Estimates for ideal, clean interfaces

Crystal & Method & Remark & Work of separation [J/m²] \\
\hline
MgO(100)/K2PtCl6(100) stack & estimated r2SCAN+rVV10 & - & 0.24 \\
P63/mmc RhTe(10-11) on P63/mmc BaAgP(0001) & estimated r2SCAN+rVV10 & this method failed a lab check: work of separation & 1.16 \\
Ni2Ge(001)/Mg(0001) stack & estimated r2SCAN+rVV10 & - & 2.75 \\
Fm-3m GdSb(100) on I41/amd YSi2(001) & estimated r2SCAN+rVV10 & - & 1.38 \\
Pnma LaYO3(001) on Fd-3m ZnGa2O4(110) & estimated r2SCAN+rVV10 & - & 2.21 \\
Fm-3m Co(111) on P63mc CdSe(0001)A & estimated r2SCAN+rVV10 & this method failed a lab check: work of separation & 1.63 \\
Ag(110)/Cs2TeCl6(110) stack & estimated r2SCAN+rVV10 & this method failed a lab check: work of separation & 0.38 \\
Sr3V2O8(0001)/Zn2PN3(100) stack & estimated r2SCAN+rVV10 & - & 1.01 \\